Surrogate-model predictions for possibly hypothetical materials:

## CoRh5Pt6 [Immm]
ML-r²SCAN results
heat of formation: -0.04 eV atom⁻¹

## AlTiO3Cl [C2/m]
ML-r²SCAN results
heat of formation: -3.04 eV atom⁻¹

## Rb3SnPb2I3O18 [P312]
ML-HSE06 results
heat of formation: -0.80 eV atom⁻¹

## CdMgTe2 [P-4m2]
ML-r²SCAN results
heat of formation: -0.80 eV atom⁻¹

## Ho2SnBr2 [R-3m]
ML-HSE06+D3 results
heat of formation: -1.52 eV atom⁻¹

## AsInTe2 [R3m]
ML-r²SCAN results
heat of formation: -0.10 eV atom⁻¹

## Mg4ZnTiTa2O12 [P4/mmm]
ML-r²SCAN results
heat of formation: -2.91 eV atom⁻¹

## RaNiP2O7 [Fm-3m]
ML-r²SCAN+U results
heat of formation: -2.55 eV atom⁻¹

## HgIn2GeN4 [I-42m]
ML-r²SCAN results
heat of formation: 0.06 eV atom⁻¹

## CoInSn [Fddd]
ML-r²SCAN results
heat of formation: 0.10 eV atom⁻¹

## Cr4Co8Ga3Ge [Pm]
ML-r²SCAN results
heat of formation: -0.08 eV atom⁻¹

## CaGeSi [Cmce]
ML-r²SCAN results
heat of formation: -0.43 eV atom⁻¹

## Sr2Ni3Pd9W2 [P4/mbm]
ML-r²SCAN results
heat of formation: -0.21 eV atom⁻¹

## SrGd4Bi4O13 [C2/m]
ML-r²SCAN results
heat of formation: -2.54 eV atom⁻¹

## CaZnNiTe3 [Pmc21]
ML-r²SCAN results
heat of formation: -0.76 eV atom⁻¹

## RbAl3Ir2RhPb4 [P1]
ML-r²SCAN results
heat of formation: -0.37 eV atom⁻¹

## ordered Sn0.5Ge0.5S [Pmm2]
ML-r²SCAN results
heat of formation: -0.29 eV atom⁻¹

## ordered Cs1.5Rb0.5BeCl4 [P-3m1]
ML-r²SCAN+rVV10 results
heat of formation: -2.15 eV atom⁻¹

## NaHP2O6 [C2/c]
ML-r²SCANh results
heat of formation: -2.18 eV atom⁻¹

## NpTl10Br8Cl6 [P3c1]
ML-rev-vdW-DF2 results
heat of formation: -0.99 eV atom⁻¹

## SrCuCrSe2S [P2_1]
ML-r²SCAN results
heat of formation: -1.21 eV atom⁻¹

## BaCu3O4 [Cc]
ML-r²SCAN+U results
heat of formation: -1.30 eV atom⁻¹

## Sr2Sc12Ag15Hg [P2]
ML-r²SCAN+rVV10 results
heat of formation: -0.25 eV atom⁻¹

## La3YGa8P12 [C2/c]
ML-r²SCAN+rVV10 results
heat of formation: -0.84 eV atom⁻¹

## NiGaO2 [Ima2]
ML-r²SCAN results
heat of formation: -1.38 eV atom⁻¹

## Mn4Cr2Fe2Ni5Pt2 [P4/mmm]
ML-r²SCAN results
heat of formation: -0.24 eV atom⁻¹

## CaIrBN [P4/nmm]
ML-r²SCAN results
heat of formation: -0.98 eV atom⁻¹

## Gd2SeBr2 [R-3m]
ML-r²SCAN+D4 results
heat of formation: -2.01 eV atom⁻¹

## Sc3Ti3V5N13 [P6_3/mmc]
ML-r²SCAN results
heat of formation: -1.55 eV atom⁻¹

## O3W2Mo4 [P-1]
ML-r²SCAN results
heat of formation: -0.97 eV atom⁻¹

## TlZr4Se5 [P-6m2]
ML-r²SCAN+rVV10 results
heat of formation: -1.41 eV atom⁻¹

## CaGa2SiN4 [I-42m]
ML-r²SCAN results
heat of formation: -0.93 eV atom⁻¹